1. Cu (110)/LaN (100), lattice match 2: ML-r2SCAN+rVV10 (remark: this method failed a lab check) ideal work of separation (W_sep) 1.81 J/m²
2. I-42d CuAlSe2(110) on Fm-3m CaF2(110): ML-r2SCAN+rVV10 (remark: this method failed a lab check) ideal work of separation (W_sep) 0.95 J/m²
3. NaTlO2 (10-14)/Ca4P2O (001): ML-r2SCAN+rVV10 (remark: this method failed a lab check) ideal work of separation (W_sep) 1.32 J/m²
4. Rh2P (111)/Cu (100), lattice match 3: ML-r2SCAN+rVV10 (remark: this method failed a lab check) ideal work of separation (W_sep) 2.93 J/m²
5. CaS (100)/TiW (111) [bcc (111)]: ML-r2SCAN+rVV10 (remark: this method failed a lab check) ideal work of separation (W_sep) 1.66 J/m²
6. AuBr (001)/trigonal SiO2 (10-10): ML-r2SCAN+rVV10 (remark: this method failed a lab check) ideal work of separation (W_sep) 0.43 J/m²
7. P41212 TeO2(101) on Pbam Bi2Al4O9(001): ML-r2SCAN+rVV10 (remark: this method failed a lab check) ideal work of separation (W_sep) 0.58 J/m²
8. BaS (100)/TiCoSb (100): ML-r2SCAN+rVV10 (remark: this method failed a lab check) ideal work of separation (W_sep) 1.27 J/m²
9. Al (111)/LaSn3 (110): ML-r2SCAN+rVV10 (remark: this method failed a lab check) ideal work of separation (W_sep) 1.44 J/m²
10. Cr (100)/AgInS2 (101): ML-r2SCAN+rVV10 (remark: this method failed a lab check) ideal work of separation (W_sep) 2.15 J/m²
11. Pm-3m LaAlO3(110) on Immm Na2PtO2(001): ML-r2SCAN+rVV10 (remark: this method failed a lab check) ideal work of separation (W_sep) 0.78 J/m²
12. ScB12 (110)/ZrSiS (001): ML-r2SCAN+rVV10 (remark: this method failed a lab check) ideal work of separation (W_sep) 1.14 J/m²
13. Pm-3m TiIr3(110) on Pm-3m Ca3SnO(110): ML-r2SCAN+rVV10 (remark: this method failed a lab check) ideal work of separation (W_sep) 2.47 J/m²
14. PrB6 (111)/SnF3 (111): ML-r2SCAN+rVV10 (remark: this method failed a lab check) ideal work of separation (W_sep) 0.68 J/m²
15. NaMgF3 (001)/A15 W (110), lattice match 2: ML-r2SCAN+rVV10 (remark: this method failed a lab check) ideal work of separation (W_sep) 1.26 J/m²
16. Ba3SnO (111)/hexagonal La (0001): ML-r2SCAN+rVV10 (remark: this method failed a lab check) ideal work of separation (W_sep) 1.44 J/m²